## VSnSbO6 (P-31c, No. 163)
ML-r2SCAN+U results
shear elastic modulus: 97 GPa